# Output of a DFT surrogate for materials that may not exist (not first-principles results)

ML-r2SCAN+rVV10 run on HgZnMgO3 (C2/c) finished: density of states effective mass of holes = 3.55 m0
ML-r2SCAN meta-GGA run on Sn4Ag2Cs3P5 (P-1) finished: hole-polaron binding energy E_b = 20.7 meV
ML-r2SCAN+rVV10 run on CuLa4Te7 (P-3m1) finished: root-mean-square Fermi velocity = 3.51 ×10⁵ m/s
ML-r2SCAN meta-GGA run on Ba2Mg3Al5Ga4Sn6 (P31m) finished: C11 = 79 GPa
ML-r2SCAN+rVV10 shifted to the HSE06 gap run on ZnHgH6C2O (P-1) finished: predicted absorption onset energy minus bandgap = 0.227 eV
ML-r2SCAN meta-GGA run on Nb3P2 (I4132) finished: reflectivity at 650 nm = 56.8 %
ML-r2SCAN meta-GGA run on In7Zn4Y3 (C2/m) finished: ρλ along the worst axis = 29.9 ×10⁻¹⁶ Ω m²
ML-r2SCAN+rVV10 run on Zn2MgP2 (P42/nmc) finished: pressure derivative of the band gap = -7 meV/GPa
ML-r2SCAN meta-GGA run on Nb5Cu4Ge4 (I4/m) finished: Poisson coefficient = 0.284
ML-r2SCAN shifted to the HSE06 gap run on ZnCaSrF6 (Imma) finished: refractive index n (λ → ∞) = 1.439
ML-r2SCAN meta-GGA run on Ga2In4Y (P4/nbm) finished: largest principal plasma frequency = 4.83 eV
ML-HSE06 hybrid DFT run on CdHgS2 (R3m) finished: predicted minimum vertical gap between the valence and conduction bands = 1.07 eV
ML-r2SCAN+rVV10 run on GdN (Fm-3m) finished: lowest plasmon energy ħω_pl = 10.6 eV
ML-r2SCAN meta-GGA run on Ba2SrOsO6 (Fm-3m) finished: bandwidth of the spin-wave dispersion = 74 meV
ML-r2SCAN meta-GGA run on ReZr5Ba24O36 (P-3) finished: zero-point energy correction = 42.8 meV per atom
ML-r2SCAN with HSE06's shift run on HfCNH glass (atomic ratio Hf:C:N:H = 29:21:10:40, 2.214 g/cc) (remark: a learned potential made the glass; this method failed a lab check) finished: refractive index at a wavelength of 633 nm = 2.599
ML-r2SCAN meta-GGA run on Zn12ScZr3Lu2 (F-43m) finished: volume-normalised absorption cross-section of a small spherical particle in water over 700–1350 nm = 4.75 μm²/μm³
ML-r2SCAN meta-GGA run on In9Cr2LuBTe6 (Pm) finished: largest principal plasma frequency = 2.61 eV
ML-r2SCAN meta-GGA run on Hf3Nb4 (I4/mmm) finished: solar-weighted absorptance of an optically thick sample = 32.9 %
ML-r2SCAN meta-GGA run on Ti25Si4Ge6Te10 (P2/m) finished: unscreened free-carrier plasma energy ħω_p = 1.78 eV
ML-r2SCAN meta-GGA run on amorphous Ca72Zr28 (remark: a learned potential made the glass) finished: ⟨CN⟩ = 12.2
ML-r2SCAN meta-GGA run on Zn2Ag3 (Fdd2) finished: lowest unscreened intraband plasma energy over electric-field directions = 6.57 eV
ML-HSE06+SOC run on CdTe/Zn0.4375Cd0.5625S0.5Te0.5 interface, (001) orientation, at the in-plane lattice constant of Zn0.125Cd0.875Se finished: predicted energy gap of the second layer = 1.60 eV
ML-r2SCAN meta-GGA run on RbNa2HoP2O8 (P-1) finished: specific heat capacity at constant volume c_V (T = 298 K) = 0.517 kJ/(kg K)
ML-r2SCAN meta-GGA run on Al12Mn3Zr5Hf10 (I4/mmm) finished: largest sphere-integrated spin magnetisation = 3.15 μB
ML-r2SCAN meta-GGA run on SrMgAg2P2 (P-3m1), at 300 K finished: heat capacity at constant volume (C_v) = 1.93 MJ/(m³ K)
ML-r2SCAN meta-GGA run on Pd4Ga2Sc3Li3F2 (Pm) finished: ρ_0λ product = 20.6 ×10⁻¹⁶ Ω m²
ML-r2SCAN meta-GGA run on Al2GeS (I-42d) finished: intensity of the strongest infrared line = 615 km/mol
ML-r2SCAN meta-GGA run on C12H15ClFN (P21) finished: highest LO frequency of the IR-active modes = 3374 cm⁻¹
ML-r2SCAN meta-GGA run on NaZn2HV2O8 (P-1) finished: C66 = 25.8 GPa
ML-r2SCAN meta-GGA run on HfCuSbO6 (P42nm) finished: m_e* along c = 8.4 m0
ML-r2SCAN shifted to the HSE06 gap run on UYCe2Na4N7 (P21) finished: η_max of an ideal 0.5 μm thick solar cell (direct transitions only) = 7.6 %